Learned estimates of DFT results (not simulated directly):

ML-r2SCAN gives the CaHfO3(11-20) surface in No. 161 a valence band maximum below the vacuum level of 6.26 eV. ML-r²SCAN+rVV10 predicts that In10Te12As8Pb5 in No. 63 has a heat of formation of -0.32 eV per atom. ML-r2SCAN predicts that FrBaF3 in No. 221 has a hole effective mass of 2.50 m_0. ML-HSE06 predicts that a Bi antisite on the Rb site (Bi_Rb) in Rb5BiMo4O16 in No. 15 (remark: further charges may be stable) has a (+/0) charge transition level above the VBM of 3.92 eV. ML-r2SCAN gives Ti2In6O6F5 in No. 10 a bulk modulus of 59 GPa. ML-r²SCAN+rVV10 predicts that LaSiAlON glass (24.8 at.% La, 16.2 at.% Si, 1.7 at.% Al, 27.5 at.% O and 29.8 at.% N) (remark: a learned potential made the glass) has a formation energy of -2.43 eV per atom. ML-r²SCAN+rVV10 predicts that Tl(0001) on a matlockite-type LaOBr(001) substrate (remark: this method failed a lab check) has a work of separation (WoS) of 0.26 J m-2. ML-r²SCAN+rVV10 gives Pd(111) on a zircon-type YPO4(100) substrate (remark: this method failed a lab check) a work of separation (WoS) of 0.86 J m-2. ML-r²SCAN on a learned potential's paths gives C migration by the vacancy mechanism in La16C in P3m1 (path: the easiest) a migration energy barrier of 1.69 eV. ML-r²SCAN+rVV10 with HSE06 band edges predicts that 1L-MoS2 on a Nb(110) electrode (remark: this method failed a lab check) has an electron Schottky barrier of 0.80 eV. ML-r²SCAN with HSE06 band edges gives ScRe2 deposited on Ge(001) (remark: this method failed a lab check) an electron Schottky barrier of 0.37 eV. ML-r²SCAN+rVV10 with HSE06 band edges predicts that Y(0001) on a wurtzite-type AlN(10−10) substrate has an electron Schottky barrier of 2.38 eV. ML-r2SCAN gives the K3Zr20Sn3Se25(023) surface in No. 2 a surface energy γ of 0.53 J m-2. ML-r2SCAN gives amorphous Co76Te19Hf5 oxide (remark: a learned potential made the glass) a static relative permittivity εr of 14.3. ML-r2SCAN predicts that the BiAsS3(100) surface in No. 33 has a valence band maximum below the vacuum level of 5.68 eV. ML-r2SCAN predicts that MnCo5Tl4 in No. 166 has a bulk modulus of 80 GPa.